compound	space group	case	functional	remark	result
tetragonal Mn5Rh4Au4Sn	#129	(001) face	ML-RPBE	-	RPBE adsorption energy of COOH 0.1 eV
amorphous SiO2/HfO2 with a mixed-oxide dipole layer (75% Sn, 25% Sm)	-	-	ML-r2SCAN	a learned potential made the glass; this method failed a lab check; the HfO2 is largely crystalline	threshold-voltage change (ΔVTH) -0.14 V
A15 Nb3Au	-	(221) face	ML-r2SCAN	-	workfunction 4.0 eV
orthorhombic perovskite-type yttrium orthoaluminate (010)/chromium(110) interface	-	-	ML-r2SCAN+rVV10	this method failed a lab check	work of separation 2.7 J m-2